Machine-learning estimates, not calculations

Q: What does ML-predicted r2SCAN+rVV10 give for a Re(0001) coating on TiO2-terminated SrTiO3(001) (remark: this method failed a lab check: a work of adhesion's change between two substrates)?
A: The work of separation is 1.74 J/m².

Task: estimate the ML-predicted r2SCAN+rVV10 result for V(110) on Ta2C(0001) (anti-CdI2 structure) (remark: this method has passed no lab check, and failed one on pairs that react).
Answer: work of separation 5.55 J/m²

Task: estimate the ML-predicted r2SCAN+rVV10 result for a film of cubic TiN(100) on cubic TiIr3(100).
Answer: work of separation 2.93 J/m²

Task: estimate the ML-predicted r2SCAN+rVV10 result for a film of cubic Pt(111) on rhombohedral TlBiS2(10-11) (remark: this method failed a lab check: work of separation).
Answer: work of separation 1.5 J/m²